# Values estimated by a neural network (not first-principles results)

[ML-r2SCAN+rVV10] InGaAs2 (112) [zincblende (110)]/NaBr (100) interface (remark: this method failed a lab check): work of separation = 0.2 J/m²
[ML-r2SCAN with HSE06's shift] germanium-silicon-sulfur glass (5 at.% Ge, 87 at.% Si and 8 at.% S) (remark: a learned potential made the glass; this method failed a lab check): estimated Tauc gap = 1.3 eV